These calculated values have been blurred a little, so none is exact.

Approximate r2SCAN+rVV10 predicts the work of separation for a NdZn(110) (Pm-3m)/lead selenide (110) (Fm-3m) stack (remark: this method failed a lab check: work of separation) to be 1.2 J m⁻².
In the case of a calcium pyrotantalate (100) (Fd-3m)/gadolinium tantalate (001) (P2/c) stack, the work of separation from approximate r2SCAN+rVV10 is 1.59 J m⁻².
Estimated work of separation for a copper dialuminide (101) (I4/mcm)/tin monosulfide (100) (Pnma) stack (remark: this method failed a lab check: work of separation) (approximate r2SCAN+rVV10): about 0.70 J m⁻².
What does approximate r2SCAN+rVV10 give for the work of separation of a nickel diantimonide (010) (Pnnm)/praseodymium(III) oxide (110) (Ia-3) stack (remark: this method failed a lab check: work of separation)? 0.27 J m⁻².
Using approximate r2SCAN+rVV10, we find that the work of separation for a NbIr3(100) (Pm-3m)/gold(100) (Fm-3m) stack is 4.02 J m⁻².
